Estimates, from a fitted model

# ML-estimated volume per atom [Å³]; ML-estimated thermal conductivity [W/(m K)]; ML-estimated bulk modulus [GPa]; ML-estimated melting point [K]; ML-estimated formation energy [eV/atom]
YbCaO2Br, 17.77 3.4 68 2000 -3.3
W2EuNaO8, 12.79 3.4 110 1500 -2.7
Sr2SiPd2, 23.8 3.8 62 1300 -0.73
Ba2Tm4Se13, 26.1 1.0 46 1400 -1.6
Ir18Na2Ge17, 15.77 7.7 190 1500 -0.31
BGe6H8KN4, 14.51 1.9 24 610 -0.22
Sn2CoO4, 14.00 3.6 90 1300 -1.6
In2SrB2O7, 11.93 4.3 110 1700 -2.5
BiLa3I3, 37.9 2.1 30 1400 -1.5
CaNaP, 23.4 3.5 44 1500 -1.0
TaRbSe2S7, 25.5 0.9 17 810 -0.65
Mo3Mn2KO12, 15.61 2.1 42 1200 -2.1
CuVNaO4, 11.88 2.5 70 1200 -2.0
BaNi2P2Se8, 23.9 1.4 31 1100 -0.60
cubic NiLi2F6 [Fm-3m], 10.10 2.8 43 780 -2.3
Mn2ScCaO6, 10.43 3.0 180 1900 -2.8
FeH6C6SO6, 10.83 2.0 19 500 -0.65
Al0.1Ga1.9O3, 10.43 8 190 1900 -2.3
triclinic MnSbC3S2OF6 [P-1], 16.76 1.1 16 530 -1.4
AgZnYTe3, 28.4 0.8 38 1200 -0.9
PbAu2Sr2, 27.9 20 48 1200 -0.66
MgH2C4S6N4, 18.40 3.0 11 480 0.01
Mg3Si2Te6, 29.1 1.9 31 1100 -0.66
Mo3Pt0.85Cu0.15, 15.37 17 290 2100 -0.11